Approximate values from a learned model for materials that may not exist (not simulated directly).

ML-DFT-HSE06 run on NaV3O7 (Pmmn) finished: estimated band gap = 2.50 eV